These calculated values have been blurred a little, so none is exact

When an O interstitial next to an O interstitial in α-Al2O3 is calculated with approximate HSE06 hybrid DFT, the binding energy (positive if they attract) (between neutral defects) is 0.27 eV.
We ran approximate HSE06 hybrid DFT on Ca on Hf's site next to S on O's site in monoclinic HfO2 [P21/c] and found that its transition level above valence band (0/-2) is 2.38 eV.
We ran approximate HSE06 hybrid DFT on F on O's site next to Si on Zr's site in monoclinic ZrO2 [P21/c] and found that its transition level above valence band (+1/-1) is 4.01 eV.
We ran approximate HSE06 hybrid DFT on P on Si's site next to interstitial O in 4H-SiC [P63mc] and found that its transition level above valence band (+1/-1) is 1.96 eV.